{"formula": "Ga2AsSb(001) with a Sc5Sn3 overlayer", "xc": "ML-r²SCAN with HSE06 band edges", "remark": "this method failed a lab check", "n-type Schottky barrier height [eV]": -0.1}
{"formula": "Si(110) with an Er5Si3 overlayer", "xc": "ML-r²SCAN with HSE06 band edges", "remark": "this method failed a lab check; 4f levels left out", "n-type Schottky barrier height [eV]": 0.4}
{"formula": "RuAl on 6H-SiC(0001)", "xc": "ML-r²SCAN with HSE06 band edges", "remark": "this method failed a lab check", "n-type Schottky barrier height [eV]": 1.4}
{"formula": "GaAs(110) with an AuCu overlayer", "xc": "ML-r²SCAN with HSE06 band edges", "remark": "this method failed a lab check", "n-type Schottky barrier height [eV]": 0.8}
{"formula": "InGaP2(001) with a MgPd overlayer", "xc": "ML-r²SCAN with HSE06 band edges", "remark": "this method failed a lab check", "n-type Schottky barrier height [eV]": 0.8}
{"formula": "H-terminated diamond(001) with a Zr3Si2 overlayer", "xc": "ML-r²SCAN with HSE06 band edges", "remark": "this method failed a lab check", "n-type Schottky barrier height [eV]": 4.6}
{"formula": "Si(111) with a Ni2In3 overlayer", "xc": "ML-r²SCAN with HSE06 band edges", "remark": "this method failed a lab check", "n-type Schottky barrier height [eV]": 0.6}
{"formula": "Mg on O-terminated diamond(110)", "xc": "ML-r²SCAN with HSE06 band edges", "remark": "this method failed a lab check", "n-type Schottky barrier height [eV]": 3.9}
{"formula": "PtSn4 on H-terminated diamond(001)", "xc": "ML-r²SCAN with HSE06 band edges", "remark": "this method failed a lab check", "n-type Schottky barrier height [eV]": 4.9}
{"formula": "InGaAs2(001) with a PtBi2 overlayer", "xc": "ML-r²SCAN with HSE06 band edges", "remark": "this method failed a lab check", "n-type Schottky barrier height [eV]": 0.1}
{"formula": "AlAs(001) with a ScGa3 overlayer", "xc": "ML-r²SCAN with HSE06 band edges", "remark": "this method failed a lab check", "n-type Schottky barrier height [eV]": 0.6}
{"formula": "AlGaN2(000-1) with an Au2Pb overlayer", "xc": "ML-r²SCAN with HSE06 band edges", "remark": "this method failed a lab check", "n-type Schottky barrier height [eV]": 2.9}
{"formula": "Cd2SeTe(001) with a MoAl5 overlayer", "xc": "ML-r²SCAN with HSE06 band edges", "remark": "this method failed a lab check", "n-type Schottky barrier height [eV]": -0.2}
{"formula": "InAlAs2(001) with a PtSn overlayer", "xc": "ML-r²SCAN with HSE06 band edges", "remark": "this method failed a lab check", "n-type Schottky barrier height [eV]": 0.6}
{"formula": "CdSe(000-1) with an Y5Ge3 overlayer", "xc": "ML-r²SCAN with HSE06 band edges", "remark": "this method failed a lab check", "n-type Schottky barrier height [eV]": -0.3}
{"formula": "Si(111) with a VCoSi overlayer, with La segregation", "xc": "ML-r²SCAN with HSE06 band edges", "remark": "this method failed a lab check", "n-type Schottky barrier height [eV]": 0.3}
{"formula": "GaN(0001) with a LuB2 overlayer", "xc": "ML-r²SCAN with HSE06 band edges", "remark": "this method failed a lab check", "n-type Schottky barrier height [eV]": 0.9}
{"formula": "6H-SiC(0001) with an InP3 overlayer", "xc": "ML-r²SCAN with HSE06 band edges", "remark": "this method failed a lab check", "n-type Schottky barrier height [eV]": 0.5}
{"formula": "N-terminated diamond(001) with a ScPt overlayer", "xc": "ML-r²SCAN with HSE06 band edges", "remark": "this method failed a lab check", "n-type Schottky barrier height [eV]": 3.6}
{"formula": "AlGaN2(10-10) with a Cd overlayer", "xc": "ML-r²SCAN with HSE06 band edges", "remark": "this method failed a lab check", "n-type Schottky barrier height [eV]": 2.0}
{"formula": "ZnSe(001) with a VIr overlayer", "xc": "ML-r²SCAN with HSE06 band edges", "remark": "this method failed a lab check", "n-type Schottky barrier height [eV]": 1.3}
{"formula": "N-terminated diamond(110) with a HfRh3 overlayer", "xc": "ML-r²SCAN with HSE06 band edges", "remark": "this method failed a lab check", "n-type Schottky barrier height [eV]": 2.6}
{"formula": "GaP(110) with a ZrIr2 overlayer", "xc": "ML-r²SCAN with HSE06 band edges", "remark": "this method failed a lab check", "n-type Schottky barrier height [eV]": 1.0}
{"formula": "SiGe(001) with a LuB2 overlayer", "xc": "ML-r²SCAN with HSE06 band edges", "remark": "this method failed a lab check", "n-type Schottky barrier height [eV]": 0.5}